Estimated by a model fitted to DFT

{"compound": "carbon", "space_group": "Fd3̄m, cubic", "system": "Ru-Ni pair (Ru_C–Ni_C)", "method": "ML-predicted DFT-HSE06", "pair binding energy for (Ni_C-Ru_C)⁺ from Ni_C⁰ + Ru_C⁺ (positive means attraction) [eV]": 4.13}
{"compound": "4H-silicon carbide", "system": "N-S pair (Nᵢ–S_Si)", "method": "ML-estimated DFT-HSE06", "pair binding energy for neutral defects (positive means attraction) [eV]": 2.15}
{"compound": "zinc-blende gallium phosphide", "space_group": "F4̄3m, cubic", "system": "phosphorus divacancy (V_P–V_P)", "method": "surrogate DFT-HSE06", "pair binding energy for (V_P-V_P)⁰ from V_P⁻ + V_P⁺ (positive means attraction) [eV]": 1.14}
{"compound": "bixbyite In2O3", "space_group": "Ia-3", "system": "S on O's site next to Zr on In's site", "method": "ML-DFT-HSE06", "pair binding energy for (S_O-Zr_In)³⁺ from S_O²⁺ + Zr_In⁺ (positive means attraction) [eV]": -0.81}
{"compound": "α-quartz silica", "system": "Be-Zr pair (Beᵢ–Zr_Si)", "method": "ML-DFT-HSE06", "pair binding energy for (Zr_Si-Beᵢ)⁺ from Zr_Si⁰ + Beᵢ⁺ (positive means attraction) [eV]": 1.15}
{"compound": "zinc-blende Si₀.₅Ge₀.₅", "system": "Cu-Sc pair (Cuᵢ–Sc_Si), chemically ordered alloy", "method": "surrogate DFT-HSE06", "pair binding energy for Fermi level in the middle of the gap (positive means attraction) [eV]": 0.61}
{"compound": "tetragonal rutile tin dioxide", "system": "Ta-As pair (Ta_Sn–As_O)", "method": "ML-DFT-HSE06", "pair binding energy for (As_O-Ta_Sn)²⁺ from As_O⁺ + Ta_Sn⁺ (positive means attraction) [eV]": -0.07}
{"compound": "theta-alumina", "system": "Cl-B pair (Cl_O–B_Al)", "method": "ML-DFT-HSE06", "pair binding energy for neutral defects (positive means attraction) [eV]": 1.36}
{"compound": "wurtzite gallium nitride", "system": "Cl-Be pair (Cl_N–Be_Ga)", "method": "surrogate DFT-HSE06", "pair binding energy for Fermi level in the middle of the gap (positive means attraction) [eV]": 1.99}
{"compound": "monoclinic zirconia", "system": "W-Al pair (W_Zr–Al_Zr)", "method": "ML-predicted DFT-HSE06", "pair binding energy for neutral defects (positive means attraction) [eV]": 3}
{"compound": "HfZrO4", "space_group": "Pc", "system": "Mg on Zr's site next to a vacancy of Hf, an ordered alloy", "method": "ML-estimated DFT-HSE06", "pair binding energy for Fermi level at the host's own trapped hole's level (positive means attraction) [eV]": 1.08}
{"compound": "diamond-cubic Ge", "space_group": "Fd-3m", "system": "Sb on Ge's site next to interstitial Cu", "method": "estimated DFT-HSE06", "pair binding energy for Fermi level in the middle of the gap (positive means attraction) [eV]": -0.32}